# Machine-learning estimates for possibly hypothetical materials (not simulated directly)

Within ML-HSE06 with spin–orbit coupling, the interface of gallium arsenide with Si0.34375Ge0.625Sn0.03125, (110) orientation, at the in-plane lattice constant of Ge (remark: this method failed a lab check) is found to have a hole barrier from the first layer into the second of -0.37 eV.

glassy Al2O3-SiO2-La2O3 (42.2 mol% Al2O3 and 5.9 mol% La2O3, balance SiO2) was studied in ML-hybrid DFT (HSE06) (remark: a learned potential made the glass), where its estimated gap with tail states equals 5.53 eV.

Within ML-HSEsol, tetragonal Cs16Cd7Bi8RhBr48 [I4/m, #87] is found to have a formation energy of -1.29 eV/atom.

Within ML-r2SCAN+rVV10, glassy TiO2-Al2O3-MgO-Ga2O3 (11.5 mol% MgO, 9.8 mol% Al2O3 and 5.2 mol% Ga2O3, balance TiO2) (remark: a learned potential made the glass) is found to have a density of 3.85 g/cm³.

Within ML-DFT (r2SCAN), the (20-21) surface of AgScHf2Se6 [P-31m] is found to have an adsorption energy of NH3 by r2SCAN of -1.21 eV.

rhombohedral RaInAsTe [R3m, #160] was studied in ML-r2SCAN+rVV10, where its formation energy equals -0.98 eV/atom.

monoclinic Sc3BeAlS7 [Cc, #9] was studied in ML-DFT (r2SCAN), where its hole mass equals 0.97 m_e.

Within ML-r2SCAN+rVV10, two-layer PdCl2 (remark: this method failed a lab check) is found to have a work of separation of 0.258 J/m².

Within ML-r2SCAN with HSE06 band edges, RhSn2 on InGaP2(001) (remark: this method failed a lab check) is found to have an electron barrier of 0.93 eV.

Within ML-r2SCAN on a learned potential's paths, manganese hopping between interstitial positions in zincblende MnTe (ion charge: 2, path: the easiest) is found to have a migration barrier of 0.75 eV.

Within ML-DFT (r2SCAN), tetragonal RhScNi2Al2 [P-4m2, #115] is found to have a bulk modulus of 157 GPa.

Within ML-r2SCAN with HSE06 band edges, C_O in rhombohedral Sr3(AsO4)2 [R-3m, #166] (growth conditions most conducive to defect formation) (remark: further charges may be stable) is found to have a formation energy with Fermi level in mid gap of 4.62 eV.

The (041) surface of Sc2Co3Al [Cmmm] was studied in ML-DFT (r2SCAN), where its surface energy equals 2.08 J/m2.

Ga_i in monoclinic Ga2GeSe6 [C2/c, #15] was studied in ML-hybrid DFT (HSE06) (remark: further charges may be stable), where its transition level above valence band (+1/0) equals 1.57 eV.

The (111) face of orthorhombic PdZn [Pnma, #62] was studied in ML-r2SCAN+rVV10, where its work function equals 4.57 eV.

Within ML-r2SCAN+rVV10 with HSE06 band edges, monoclinic Bi2Se3O10(110) contacted by bcc tantalum(111) (remark: this method failed a lab check) is found to have an electron barrier of 1.53 eV.

Within ML-hybrid DFT (HSE06), the (1-11) face of triclinic Mg3Nb2O8 [P-1, #2] (from the bulk band edges) is found to have an ionization energy of 8.67 eV.

Zr in Ni at 700 K was studied in ML-DFT (r2SCAN), where its free energy of segregation to grain boundaries equals -1.13 eV.

Within ML-r2SCAN+rVV10, glassy As24Ge33Se11Te32 (remark: a learned potential made the glass) is found to have a density of 5.12 g/cm³.

The (041) face of orthorhombic Sr3Cu2Pt3 [Cmcm, #63] was studied in ML-r2SCAN+rVV10, where its work function equals 2.70 eV.

Within ML-DFT (r2SCAN), the (010) surface of La6Mg5Al2In8Sn2 [Cmcm] is found to have a work function of 3.34 eV.

rhombohedral La2NP [R-3m, #166] was studied in ML-r2SCAN+rVV10, where its shear modulus equals 50 GPa.

Within ML-r2SCAN+rVV10 with HSE06 band edges, cubic magnesium ditelluride (100) contacted by tetragonal Ta3B2(111) (remark: this method failed a lab check) is found to have an electron barrier of 1.00 eV.

glassy As7S7Se86 was studied in ML-hybrid DFT (HSE06) (remark: a learned potential made the glass), where its estimated gap without tail states equals 2.23 eV.